Estimates, from a fitted model

Columns: ML-estimated highest phonon frequency [cm⁻¹]; ML-estimated bulk modulus K [gigapascals]; ML-estimated thermal conductivity [W/m·K]; ML-estimated Debye temperature [K]; ML-estimated ΔH_f [eV atom⁻¹]
Mg0.91Cu0.09Ti2O5 [Cmcm] | 798, 165, 4.80, 655, -3.21
copper(I) fluoride | 282, 62, 2.26, 233, -1.20
Ca3.1Gd0.9Bi3 | 198, 41.2, 1.33, 191, -1.03
Li3YO4 | 688, 92, 4.63, 585, -2.47
Zn2Se3O8 | 817, 40.1, 1.61, 283, -1.21
gallium(I) sulfide | 278, 48.6, 8.7, 303, -0.50
BClO | 1597, 10.4, 5.2, 243, -1.89
Ba3ZnV2O9 | 862, 93, 1.90, 355, -2.89
In4Bi2O9 | 709, 117, 2.92, 345, -1.66
Ta2O2F3 [C2/c] | 765, 114, 2.97, 324, -2.94
KAl | 325, 17.0, 6.9, 224, -0.01
K6Be3Te2O10 | 949, 37.3, 1.39, 314, -2.08
Cs2TeCl4 | 280, 10.6, 0.425, 127, -1.57
MgBrF | 461, 39.6, 3.77, 312, -2.82
Rb2W4O13 | 1033, 87, 2.57, 311, -2.25
CsSSnN | 756, 36.2, 2.10, 190, -0.56
CeO2Rh2N | 686, 192, 6.3, 377, -1.58
As2EuGe2 | 242, 49.3, 2.60, 249, -0.60
FeRh0.95Pd0.05P | 429, 190, 4.28, 373, -0.58
CsSm(CO3)2 | 1487, 48.8, 1.33, 292, -2.39
Fe0.25Mn0.75F2 | 501, 95, 3.38, 412, -2.83
LaCu0.9Ni0.1O2 | 673, 105, 3.12, 304, -2.55
La2Ga4O9 | 786, 135, 4.14, 446, -2.78
MoH2C2O4 [P2_12_12_1] | 2950, 23.0, 4.91, 324, -1.08